Estimated by a model fitted to DFT

hafnium(IV) oxide (HfO₂) (space group Pca2₁), (Mnᵢ–Al_Hf) defect complex
functional: ML-HSE06
binding energy Eb for Fermi energy at the conduction band edge (energy released on pairing): 0.07 eV